Within ML-r²SCAN with HSE06's shift, a-Ta0.42Al0.35Ba0.23O1.8 (remark: a learned potential made the glass; this method failed a lab check) is found to have a predicted Eg (Tauc) of 5.18 eV. amorphous Si27As21Te27Se25 was studied in ML-r²SCAN with HSE06's shift (remark: a learned potential made the glass; this method failed a lab check), where its predicted Eg (Tauc) equals 1.41 eV. Within ML-r²SCAN with HSE06's shift, a-Se0.63In0.37 (remark: a learned potential made the glass; this method failed a lab check) is found to have a predicted Eg (Tauc) of 1.33 eV. Within ML-r²SCAN with HSE06's shift, amorphous P78Ca22 oxynitride with 16% N (remark: a learned potential made the glass; this method failed a lab check) is found to have a predicted Eg (Tauc) of 6.45 eV. Within ML-r²SCAN with HSE06's shift, amorphous Sr47B30Si23 oxide (remark: a learned potential made the glass; this method failed a lab check) is found to have a predicted Eg (Tauc) of 5.98 eV. Within ML-r²SCAN with HSE06's shift, amorphous Co84Si10Pb6 oxide (remark: a learned potential made the glass; this method failed a lab check) is found to have a predicted Eg (Tauc) of 3.69 eV. Within ML-r²SCAN with HSE06's shift, a-Sb0.28S0.27Mn0.23Te0.22 (remark: a learned potential made the glass; this method failed a lab check) is found to have a predicted Eg (Tauc) of 1.20 eV. a-Ta0.88Al0.12Ox was studied in ML-r²SCAN with HSE06's shift (remark: a learned potential made the glass; this method failed a lab check), where its predicted Eg (Tauc) equals 4.71 eV. amorphous tellurium silicon oxynitride (Te0.63Si0.37O1.479N0.347) was studied in ML-r²SCAN with HSE06's shift (remark: a learned potential made the glass; this method failed a lab check), where its predicted Eg (Tauc) equals 3.27 eV. a-In0.37Ge0.29Sn0.17S0.17 was studied in ML-r²SCAN with HSE06's shift (remark: a learned potential made the glass; this method failed a lab check), where its predicted Eg (Tauc) equals 0.27 eV. Within ML-r²SCAN with HSE06's shift, a-Te0.42Sb0.34Sn0.24 (remark: a learned potential made the glass; this method failed a lab check) is found to have a predicted Eg (Tauc) of 0.33 eV. amorphous Al34La30Si20Ti16 oxide was studied in ML-r²SCAN with HSE06's shift (remark: a learned potential made the glass; this method failed a lab check), where its predicted Eg (Tauc) equals 4.69 eV. Within ML-r²SCAN with HSE06's shift, amorphous Hf89Ta11 oxide (remark: a learned potential made the glass; this method failed a lab check) is found to have a predicted Eg (Tauc) of 5.11 eV. amorphous Hf74Si17Al9 oxide was studied in ML-r²SCAN with HSE06's shift (remark: a learned potential made the glass; this method failed a lab check), where its predicted Eg (Tauc) equals 5.67 eV. a-Ge0.67Ga0.21Si0.12 was studied in ML-r²SCAN with HSE06's shift (remark: a learned potential made the glass; this method failed a lab check), where its predicted Eg (Tauc) equals 0.71 eV. amorphous Zr45Nb28Y27 oxide was studied in ML-r²SCAN with HSE06's shift (remark: a learned potential made the glass; this method failed a lab check), where its predicted Eg (Tauc) equals 4.49 eV.